Rough figures, taken from calculations and perturbed at random

* tetragonal SnO, interstitial iron diffusion, +1 charge state, unpaired electrons: 3: approximate r²SCAN migration barrier in the (0 0 1) plane 0.45 eV
* rock-salt MgO, vacancy-mediated nitrogen diffusion on the oxygen sublattice, +1 charge state: approximate HSE06 barrier to long-range migration in three dimensions 2.2 eV